Rough figures, taken from calculations and perturbed at random

With approximate HSE06, we obtain for a S-on-O substitution next to a S-on-O substitution in monoclinic HfO2 (remark: a level of S_O–S_O may be missing) a binding energy Eb (S_O[0] + S_O[+2] → (S_O-S_O)[+2], positive = bound) of 0.91 eV.